Formula  Space group  Case  Functional  Electron effective mass [mₑ]
F6KScTl2  Fm-3m  -  ML-r²SCAN  0.59
Ga3InS5  P21  -  ML-r²SCAN  0.83
Cl2HgO2Sr2  C2/m  -  ML-r²SCAN  0.57
B28Mn2Y  P1  -  ML-r²SCAN  1.41
CFeNO  Pca21  -  ML-r²SCAN  15.2
O3Ra2Zn  Cmc21  carriers: electrons  ML-HSE06 with spin-orbit coupling where it matters, over all directions  0.33
Ba2Zn2(PO4)2(TeO3)  P21/c  -  ML-r²SCAN  3.4
FNb2O7Sb  Cmmm  -  ML-r²SCAN  0.58
C10H9FN2O3  P-1  -  ML-r²SCAN+rVV10  6.9
Ba4O18S3SrTi2  P4/mmm  -  ML-HSE06 with spin-orbit coupling where it matters, over all directions  1.73
SSb2Sr4  I4/mmm  -  ML-r²SCAN+rVV10  0.30
ordered LiInS1.5Se0.5  C2  -  ML-r²SCAN+rVV10  0.30